Estimated by a model fitted to DFT

estimated r²SCAN+rVV10 gives P-6m2 WC(10-10) on Pnma MoGe2(001) a work of separation of 3.8 J/m². estimated r²SCAN+rVV10 predicts that the Pd(111)/TaGe2(0001) interface has a work of separation of 4.12 J/m². estimated r²SCAN+rVV10 gives the Nb2C(011)/PdCoO2(01-12) interface a work of separation of 2.79 J/m². estimated r²SCAN+rVV10 gives the Ti5Si4(100)/Sr2NI(0001) interface (remark: this method failed a lab check: work of separation) a work of separation of 0.76 J/m². estimated r²SCAN+rVV10 gives P63/mmc SrAgP(10-10) on P-3m1 La2O3(0001) a work of separation of 0.47 J/m². estimated r²SCAN+rVV10 predicts that Ce(111) on TaN-ended TaN(0001) (ε-TaN structure) (remark: this method has passed no lab check, and failed one on pairs that react) has a work of separation of 3.71 J/m². estimated r²SCAN+rVV10 predicts that the BaTe(100)/NiTiO3(10-11) interface has a work of separation of 0.93 J/m². estimated r²SCAN+rVV10 gives the Cu3Al(001)/Zr3Al3C5(0001) interface a work of separation of 2.68 J/m². estimated r²SCAN+rVV10 gives the AgAlO2(10-10)/PdSe2(001) interface a work of separation of 0.42 J/m². estimated r²SCAN+rVV10 predicts that Fm-3m Ca(100) on Pnma PtGe(011) has a work of separation of 2.34 J/m². estimated r²SCAN+rVV10 predicts that the HfSiS(001)/TiSi(110) interface has a work of separation of 0.83 J/m². estimated r²SCAN+rVV10 predicts that Cmcm YSi(001) on P4/mmm Sr2Nb5O9(001) has a work of separation of 1.37 J/m². estimated r²SCAN+rVV10 gives the K2SnCl6(100)/BaS3(100) interface a work of separation of 0.42 J/m². estimated r²SCAN+rVV10 gives the trigonal SiO2(10-11)/Sn2S3(001) interface a work of separation of 1.31 J/m². estimated r²SCAN+rVV10 predicts that the AuSn(10-11)/V2AlC(10-10) interface has a work of separation of 1.75 J/m². estimated r²SCAN+rVV10 gives Os(0001) on Ga2O3(0001) (corundum structure) (remark: this method failed a lab check: a work of adhesion's change between two substrates) a work of separation of 1.36 J/m². estimated r²SCAN+rVV10 predicts that the Nb3Se4(10-10)/AlInP2(100) [zincblende (110)] interface (remark: this method failed a lab check: work of separation) has a work of separation of 1.06 J/m². estimated r²SCAN+rVV10 gives the Ti2Se(100)/ZrS(001) interface a work of separation of 2.05 J/m². estimated r²SCAN+rVV10 predicts that the Ni2Si(101)/GeS(100) interface (remark: this method failed a lab check: work of separation) has a work of separation of 1.59 J/m². estimated r²SCAN+rVV10 gives the Ba4Sb2O(001)/Gd3BiO3(100) interface a work of separation of 0.8 J/m². estimated r²SCAN+rVV10 predicts that the YPd3(111)/CuAl2(110) interface has a work of separation of 3.22 J/m². estimated r²SCAN+rVV10 gives the NdPt2(110)/LaSn3(110) interface a work of separation of 2.59 J/m². estimated r²SCAN+rVV10 predicts that Fm-3m Ir(110) on P43212 Cu2S(101) (remark: this method failed a lab check: work of separation) has a work of separation of 2.97 J/m². estimated r²SCAN+rVV10 predicts that the Pt(110)/ScF3(100) interface (remark: this method failed a lab check: work of separation) has a work of separation of 0.51 J/m². estimated r²SCAN+rVV10 gives the orthorhombic CaSnO3(100)/PrScO3(100) interface a work of separation of 3.16 J/m². estimated r²SCAN+rVV10 gives the K3As(0001)/MgBr2(0001) interface a work of separation of 0.21 J/m². estimated r²SCAN+rVV10 gives the AlTi4N3(0001)/Cu2GeTe3(101) interface a work of separation of 3.06 J/m². estimated r²SCAN+rVV10 predicts that the Li2O(110)/Sr(001) interface (remark: this method failed a lab check: a work of adhesion's change between two substrates) has a work of separation of 0.67 J/m². estimated r²SCAN+rVV10 gives the TlF3(010)/NiO(100) interface a work of separation of 1.49 J/m². estimated r²SCAN+rVV10 gives the BaMoO3(100)/Mo3Te4(01-12) interface a work of separation of 0.89 J/m². estimated r²SCAN+rVV10 gives Na(110) on RhSi(001) (FeSi structure) (remark: this method has passed no lab check, and failed one on pairs that react) a work of separation of 1.46 J/m². estimated r²SCAN+rVV10 predicts that the BaAg2(112)/MgAg(110) interface has a work of separation of 1.42 J/m².